Cu2CdGeTe2Se2 in Fmm2, substitutional B on the Ge site by ML-r2SCAN+rVV10 with HSE06 band edges (remark: further charges may be stable) -> transition level below conduction band (0/-1) 0.58 eV
Sr2VO4F in Pc, (0 1 0) slab by ML-r²SCAN -> estimated gap at face 3.86 eV